{"compound": "amorphous Si–P–O–N (31.1 at.% Si, 5.5 at.% P, 38 at.% O and 25.3 at.% N)", "method": "ML-r2SCAN+rVV10", "remark": "a learned potential made the glass", "mean coordination of the cations": 3.99}
{"compound": "amorphous Hf–Ti–Si–O (30 at.% Hf, 2.3 at.% Ti, 1 at.% Si and 66.7 at.% O)", "method": "ML-r2SCAN+rVV10", "remark": "a learned potential made the glass", "mean coordination of the cations": 6.31}
{"compound": "amorphous Al–La–Zr–Hf–O (18.4 at.% Al, 7.1 at.% La, 7.1 at.% Zr, 4.9 at.% Hf and 62.4 at.% O)", "method": "ML-r2SCAN+rVV10", "remark": "a learned potential made the glass", "mean coordination of the cations": 5.62}
{"compound": "amorphous Si–Y–Al–O–N (22.9 at.% Si, 11.5 at.% Y, 8.1 at.% Al, 22.4 at.% O and 35.1 at.% N)", "method": "ML-r2SCAN+rVV10", "remark": "a learned potential made the glass", "mean coordination of the cations": 4.66}
{"compound": "amorphous Si–Ti–Sr–O (21.7 at.% Si, 9.3 at.% Ti, 3.4 at.% Sr and 65.5 at.% O)", "method": "ML-r2SCAN+rVV10", "remark": "a learned potential made the glass", "mean coordination of the cations": 4.54}
{"compound": "amorphous Si–Zr–Ca–O–N (27.8 at.% Si, 6.5 at.% Zr, 6.5 at.% Ca, 26.6 at.% O and 32.5 at.% N)", "method": "ML-r2SCAN+rVV10", "remark": "a learned potential made the glass", "mean coordination of the cations": 4.65}
{"compound": "amorphous Si–Ca–B–O (25.2 at.% Si, 8 at.% Ca, 3.3 at.% B and 63.4 at.% O)", "method": "ML-r2SCAN+rVV10", "remark": "a learned potential made the glass", "mean coordination of the cations": 4.32}
{"compound": "amorphous Al56Zn39C5 oxide", "method": "ML-r2SCAN+rVV10", "remark": "a learned potential made the glass", "mean coordination of the cations": 4.30}
{"compound": "amorphous Li–In–O (28.9 at.% Li, 22.7 at.% In and 48.5 at.% O)", "method": "ML-r2SCAN+rVV10", "remark": "a learned potential made the glass", "mean coordination of the cations": 4.65}
{"compound": "amorphous In48As39Sn13 oxide", "method": "ML-r2SCAN+rVV10", "remark": "a learned potential made the glass", "mean coordination of the cations": 5.28}
{"compound": "amorphous Ti–Hf–O–N (18.5 at.% Ti, 18.5 at.% Hf, 40.9 at.% O and 22 at.% N)", "method": "ML-r2SCAN+rVV10", "remark": "a learned potential made the glass", "mean coordination of the cations": 5.71}
{"compound": "amorphous Ta–La–Hf–O (22.7 at.% Ta, 6.4 at.% La, 1.5 at.% Hf and 69.4 at.% O)", "method": "ML-r2SCAN+rVV10", "remark": "a learned potential made the glass", "mean coordination of the cations": 6.14}
{"compound": "amorphous Lu–Hf–Si–Al–O (12.6 at.% Lu, 10.1 at.% Hf, 9.4 at.% Si, 4 at.% Al and 63.9 at.% O)", "method": "ML-r2SCAN+rVV10", "remark": "a learned potential made the glass", "mean coordination of the cations": 5.44}
{"compound": "amorphous Al–Nb–La–O (21.8 at.% Al, 12 at.% Nb, 1.4 at.% La and 64.8 at.% O)", "method": "ML-r2SCAN+rVV10", "remark": "a learned potential made the glass", "mean coordination of the cations": 5.12}
{"compound": "amorphous Zr41Mo27Ge26Si6 oxide", "method": "ML-r2SCAN+rVV10", "remark": "a learned potential made the glass", "mean coordination of the cations": 5.27}
{"compound": "amorphous Sn–Si–Al–O (22.1 at.% Sn, 7.5 at.% Si, 4.4 at.% Al and 65.9 at.% O)", "method": "ML-r2SCAN+rVV10", "remark": "a learned potential made the glass", "mean coordination of the cations": 5.26}
{"compound": "amorphous Si–Y–O–N (34.3 at.% Si, 3.8 at.% Y, 37.1 at.% O and 24.8 at.% N)", "method": "ML-r2SCAN+rVV10", "remark": "a learned potential made the glass", "mean coordination of the cations": 4.20}
{"compound": "amorphous Hf77Si18Al5 oxide", "method": "ML-r2SCAN+rVV10", "remark": "a learned potential made the glass", "mean coordination of the cations": 5.84}
{"compound": "amorphous Zn84La16 oxide", "method": "ML-r2SCAN+rVV10", "remark": "a learned potential made the glass", "mean coordination of the cations": 4.43}
{"compound": "amorphous Ge–Ca–O (30.1 at.% Ge, 4.9 at.% Ca and 65 at.% O)", "method": "ML-r2SCAN+rVV10", "remark": "a learned potential made the glass", "mean coordination of the cations": 4.51}
{"compound": "amorphous Ge–Al–O–N (29.1 at.% Ge, 10.8 at.% Al, 31.9 at.% O and 28.3 at.% N)", "method": "ML-r2SCAN+rVV10", "remark": "a learned potential made the glass", "mean coordination of the cations": 4.30}
{"compound": "amorphous Sr–O–N (51.3 at.% Sr, 43.3 at.% O and 5.4 at.% N)", "method": "ML-r2SCAN+rVV10", "remark": "a learned potential made the glass", "mean coordination of the cations": 5.20}
{"compound": "amorphous Zn–In–Ge–Ga–O (23.3 at.% Zn, 7.8 at.% In, 7.3 at.% Ge, 4.8 at.% Ga and 56.8 at.% O)", "method": "ML-r2SCAN+rVV10", "remark": "a learned potential made the glass", "mean coordination of the cations": 4.54}
{"compound": "amorphous Ta–Ge–O (23.8 at.% Ta, 5.6 at.% Ge and 70.6 at.% O)", "method": "ML-r2SCAN+rVV10", "remark": "a learned potential made the glass", "mean coordination of the cations": 5.36}
{"compound": "amorphous Ni42Al38Y20 oxynitride with 50% N", "method": "ML-r2SCAN+rVV10", "remark": "a learned potential made the glass", "mean coordination of the cations": 4.67}
{"compound": "amorphous Zr–Ti–O (27.3 at.% Zr, 6 at.% Ti and 66.7 at.% O)", "method": "ML-r2SCAN+rVV10", "remark": "a learned potential made the glass", "mean coordination of the cations": 6.44}
{"compound": "amorphous Ta–Y–O (22.4 at.% Ta, 8.7 at.% Y and 68.9 at.% O)", "method": "ML-r2SCAN+rVV10", "remark": "a learned potential made the glass", "mean coordination of the cations": 6.08}
{"compound": "amorphous Ti–Zr–O (24.3 at.% Ti, 9 at.% Zr and 66.7 at.% O)", "method": "ML-r2SCAN+rVV10", "remark": "a learned potential made the glass", "mean coordination of the cations": 5.96}
{"compound": "amorphous Al–Si–Hf–O (17 at.% Al, 15.9 at.% Si, 3.3 at.% Hf and 63.8 at.% O)", "method": "ML-r2SCAN+rVV10", "remark": "a learned potential made the glass", "mean coordination of the cations": 4.38}
{"compound": "amorphous Si–La–Zr–O–N (34.7 at.% Si, 4.2 at.% La, 2.9 at.% Zr, 11.6 at.% O and 46.6 at.% N)", "method": "ML-r2SCAN+rVV10", "remark": "a learned potential made the glass", "mean coordination of the cations": 4.43}
{"compound": "amorphous Sn–Zr–Ga–Te–O (18.5 at.% Sn, 7.5 at.% Zr, 5.5 at.% Ga, 2.7 at.% Te and 65.8 at.% O)", "method": "ML-r2SCAN+rVV10", "remark": "a learned potential made the glass", "mean coordination of the cations": 5.71}
{"compound": "amorphous Ti–Te–O (29.3 at.% Ti, 4 at.% Te and 66.7 at.% O)", "method": "ML-r2SCAN+rVV10", "remark": "a learned potential made the glass", "mean coordination of the cations": 5.43}